Surrogate-model predictions

ML-hybrid DFT (HSE06) predicts that the Mn-Zr pair (Mn_i–Zr_Hf) in baddeleyite-type hafnia (remark: shallow levels aren't counted) has a (-1/-2) thermodynamic transition level above the valence band edge of 5.61 eV.